Predictions of a model fitted to DFT (not first-principles results):

Within ML-r²SCAN, the Pd2Y5Si2(0 2 1) surface (space group Cmce, #64) is found to have a workfunction of 3.2 eV.
Within ML-r2SCAN+rVV10, CaH6C7I3N7 (space group Cc, #9) (remark: without LO-TO splitting) is found to have a highest Γ-point phonon frequency of 3388 1/cm.
RbAgLaBr5 (space group C2/c) was studied in ML-r2SCAN+rVV10, where its shear modulus equals 4.8 GPa.
InSrAs (space group P-6m2, #187) was studied in ML-HSE, where its estimated Eg equals 0.0 eV.
Within ML-r2SCAN+rVV10, Nb5B6(010) [Cmmm] deposited on Ni2In3(0001) [P-3m1] (remark: this method failed a lab check) is found to have an ideal work of separation (W_sep) of 3.3 J/m².
a-Ge21Sb22Te9Se48 was studied in ML-HSE (remark: a learned potential made the glass), where its estimated electronic band gap ignoring tail states equals 1.8 eV.
BiAgBa2 (space group Fm-3m, #225) was studied in ML-r²SCAN, where its incompressibility equals 29 GPa.
Within ML-HSE06+SOC, the junction between Zn0.5Cd0.5Se0.5Te0.5 and In0.0625Ga0.9375As0.3125Sb0.6875, pseudomorphic on GaSb(001) (remark: this method failed a lab check) is found to have a conduction band discontinuity ΔEc (positive if higher in In0.0625Ga0.9375As0.3125Sb0.6875) of -0.2 eV.
the junction between In0.6875Ga0.3125As and In0.375Al0.375Ga0.25As0.5Sb0.5, pseudomorphic on InAs(001) was studied in ML-HSE06+SOC (remark: this method failed a lab check), where its valence band discontinuity ΔEv (positive if higher in In0.6875Ga0.3125As) equals -0.1 eV.
F-43m BAs(110) on Fm-3m MgSe(100), fit 2 was studied in ML-r2SCAN+rVV10 with HSE06 band edges, where its valence band discontinuity ΔEv (positive if higher in BAs) equals 1.2 eV.
the junction between LaScO3 and CaSnO3, pseudomorphic on Ba0.5Pb0.5SnO3(001) was studied in an ML model of a dielectric-dependent hybrid+SOC (remark: this method failed a lab check), where its conduction band discontinuity ΔEc (positive if higher in CaSnO3) equals -2.4 eV.
BaB5O7F3 (space group Cmc21) (at 300 K) was studied in ML-r²SCAN, where its κ_lat without phonon-isotope scattering equals 1.7 W/m·K.